Rough figures, taken from calculations and perturbed at random

Q: What does approximate HSE06 give for a complex of Al on the Hf site and F on the O site in polar orthorhombic HfO2?
A: The transition level for +1/0 relative to the VBM is 0.42 eV.